Estimates for ideal, clean interfaces

Calculations on Sc(0001) on a TaSi2(0001) (C40 structure) substrate with surrogate r2SCAN+rVV10 (remark: this method has passed no lab check, and failed one on pairs that react) yield a work of separation of 3.98 J/m².
With surrogate r2SCAN+rVV10, we obtain for the fcc Ni(100)/B20 PdGa(111) interface a work of separation of 3.41 J/m².
Calculations on the tetragonal NbP(001)/cementite-type Cr3C(001) interface with surrogate r2SCAN+rVV10 yield a work of separation of 4.9 J/m².
With surrogate r2SCAN+rVV10, we obtain for the orthorhombic PdF4(010)/monoclinic Al2O3(100) interface a work of separation of 0.55 J/m².
With surrogate r2SCAN+rVV10, we obtain for Fd-3m LaRh2(111) on Fm-3m Pd(110) a work of separation of 3.87 J/m².
With surrogate r2SCAN+rVV10, we obtain for the rhombohedral KNdTe2(0001)/tetragonal MgF2(101) interface a work of separation of 0.27 J/m².
Calculations on the tetragonal WO3(001)/tetragonal Cu2HgGeS4(001) interface with surrogate r2SCAN+rVV10 yield a work of separation of 0.46 J/m².
With surrogate r2SCAN+rVV10, we obtain for P-42m AgIn5Se8(001) on P4/nmm Ba2OTe(001) a work of separation of 0.5 J/m².
With surrogate r2SCAN+rVV10, we obtain for the cubic Yb(110)/β′-TaRu(110) interface a work of separation of 2.46 J/m².
With surrogate r2SCAN+rVV10, we obtain for the cubic CsHgF3(100)/tetragonal CdZnTe2(001) [zincblende (100)] interface a work of separation of 1 J/m².
With surrogate r2SCAN+rVV10, we obtain for P63/mmc Mg(10-11) on C2/c LiTa3O8(110) (remark: this method failed a lab check: work of separation) a work of separation of 0.88 J/m².
With surrogate r2SCAN+rVV10, we obtain for Cu3Au(111) on a B-ended Mo2B(001) (CuAl2 structure) substrate (remark: this method has passed no lab check, and failed one on pairs that react) a work of separation of 3.23 J/m².
Calculations on the trigonal ZrS2(0001)/zinc-blende ZnTe(110) interface with surrogate r2SCAN+rVV10 yield a work of separation of 0.19 J/m².
With surrogate r2SCAN+rVV10, we obtain for the tetragonal BaO2(001)/tetragonal SrHBr(001) interface a work of separation of 0.25 J/m².
With surrogate r2SCAN+rVV10, we obtain for CuPd(110) on a B-ended VB2(0001) (aluminium diboride structure) substrate (remark: this method has passed no lab check, and failed one on pairs that react) a work of separation of 3.78 J/m².
With surrogate r2SCAN+rVV10, we obtain for the β-WP2(021)/orthorhombic TiSi(210) interface a work of separation of 1.98 J/m².